Estimates for ideal, clean interfaces

Q: What does ML-r²SCAN+rVV10 give for P63/mmc Ti2AlN(0001) on Pm-3m YZn(110)?
A: The ideal work of separation is 3.3 J m⁻².

Q: What does ML-r²SCAN+rVV10 give for YNi₂(110) on top of Ta₃Al₂C(110)?
A: The ideal work of separation is 4.5 J m⁻².

Task: estimate the ML-r²SCAN+rVV10 result for TiC(100) on top of InSb(100) (remark: this method failed a lab check: work of separation).
Answer: ideal work of separation 0.9 J m⁻²

Q: What does ML-r²SCAN+rVV10 give for Pnma Ru2Si(100) on Pm-3m YAg(110)?
A: The ideal work of separation is 3.8 J m⁻².

Task: estimate the ML-r²SCAN+rVV10 result for ErAs(100) on top of RbErS₂(0001) (remark: this method failed a lab check: work of separation).
Answer: ideal work of separation 0.2 J m⁻²

Task: estimate the ML-r²SCAN+rVV10 result for HfMo₂(110) on top of GdNbO₄(010) (remark: this method failed a lab check: work of separation).
Answer: ideal work of separation 2.1 J m⁻²

Q: What does ML-r²SCAN+rVV10 give for Mg(0001) on top of KCuO₂(110) (remark: this method failed a lab check: work of separation)?
A: The ideal work of separation is 2.5 J m⁻².

Q: What does ML-r²SCAN+rVV10 give for Pmc21 AlInN2(110) [wurtzite (10-10)] on I4/mmm Bi2O2Se(112)?
A: The ideal work of separation is 1.8 J m⁻².